Surrogate-model predictions

| Formula | Functional | Remark | Result |
|---|---|---|---|
| cubic SrTl(110)/tetragonal HfH2(101) | surrogate r2SCAN+rVV10 | - | ideal work of separation (W_sep) 1.37 J m-2 |
| cubic NdCd(110)/orthorhombic BaZnOS(110) | surrogate r2SCAN+rVV10 | this method failed a lab check: work of separation | ideal work of separation (W_sep) 2.14 J m-2 |
| P6/mmm TaB2(10-12) on Fm-3m Xe(110) | surrogate r2SCAN+rVV10 | this method failed a lab check: work of separation | ideal work of separation (W_sep) 0.33 J m-2 |
| monoclinic TaSb2(001)/trigonal Ta2N(10-10) | surrogate r2SCAN+rVV10 | - | ideal work of separation (W_sep) 3.92 J m-2 |
| Au(111) on B-ended ZrB2(0001) (aluminium diboride structure) | surrogate r2SCAN+rVV10 | this method has passed no lab check, and failed one on pairs that react | separation work 2.75 J m-2 |
| Pmmn Cu3Al(001) on Cmcm TaB(001) | surrogate r2SCAN+rVV10 | - | ideal work of separation (W_sep) 4.27 J m-2 |
| P4/mmm MnGa(001) on Fm-3m NaBr(100) | surrogate r2SCAN+rVV10 | this method failed a lab check: work of separation | ideal work of separation (W_sep) 0.37 J m-2 |
| hexagonal Nb3Se4(10-10)/monoclinic NbSb2(001) | surrogate r2SCAN+rVV10 | - | ideal work of separation (W_sep) 1.61 J m-2 |
| trigonal SiTe2(10-10)/hexagonal Pt2Si3(0001) | surrogate r2SCAN+rVV10 | - | ideal work of separation (W_sep) 1.61 J m-2 |
| orthorhombic InGaN2(110) [wurtzite (10-10)]/monoclinic PbTi3O7(001) | surrogate r2SCAN+rVV10 | - | ideal work of separation (W_sep) 1.17 J m-2 |
| Im-3m Ta(110) on Fm-3m Co2FeSi(100) | surrogate r2SCAN+rVV10 | - | ideal work of separation (W_sep) 5.25 J m-2 |
| cubic InAs(100)/cubic MnO(100) | surrogate r2SCAN+rVV10 | - | ideal work of separation (W_sep) 0.93 J m-2 |